A fitted model's guesses for known or invented materials:

Compound & Theory & Remark & Electron barrier [eV] \\
\hline
1L-α-In2Se3 (tetrahedral In down) contacted by Cd(0001) & ML-r2SCAN+rVV10 with HSE06 band edges & this method failed a lab check & 0.08 \\
1L-GaS contacted by Pt(100) & ML-r2SCAN+rVV10 with HSE06 band edges & this method failed a lab check & 1.11 \\
1L-Bi2Se3 contacted by Nb2CS2 & ML-r2SCAN+rVV10 with HSE06 band edges & this method failed a lab check & 0.17 \\
monolayer BiOI on Ti3C2Cl2 & ML-r2SCAN+rVV10 with HSE06 band edges & this method failed a lab check & -0.11 \\
1L-PtTe2 contacted by ZrSiSe & ML-r2SCAN+rVV10 with HSE06 band edges & this method failed a lab check & 0.92 \\
1L-HfSe2 contacted by AuAl2(111) & ML-r2SCAN+rVV10 with HSE06 band edges & this method failed a lab check & 0.21 \\
1L-WSSe (S side down) contacted by Al(110) & ML-r2SCAN+rVV10 with HSE06 band edges & this method failed a lab check & 0.31 \\
monolayer Bi2Te3 on Pt(100) & ML-r2SCAN+rVV10 with HSE06 band edges & this method failed a lab check & -0.44 \\